Q: What does an ML model of a dielectric-dependent hybrid + SOC give for a PbHfO3/BaZrO3 heterostructure (substrate: Ba0.5Sr0.5HfO3(001)) (remark: this method failed a lab check)?
A: The conduction band step from the first layer to the second layer is 0.85 eV.